Surrogate-model predictions

## trigonal Ge2As2Te5(0001) covered by α-Ta(111)
surrogate r²SCAN+rVV10 results
remark: this method failed a lab check: work of separation
ideal work of separation: 3.21 J m⁻²

## orthorhombic InVO4(011) covered by body-centered tetragonal In(101)
surrogate r²SCAN+rVV10 results
remark: this method failed a lab check: work of separation
ideal work of separation: 0.85 J m⁻²

## monoclinic PbTi3O7(101) covered by orthorhombic Pt3Ge2(100)
surrogate r²SCAN+rVV10 results
remark: this method failed a lab check: work of separation
ideal work of separation: 0.83 J m⁻²

## Ru(0001)/WB(110) (α-MoB type) interface
surrogate r²SCAN+rVV10 results
remark: this method has passed no lab check, and failed one on pairs that react
ideal work of separation: 4.72 J m⁻²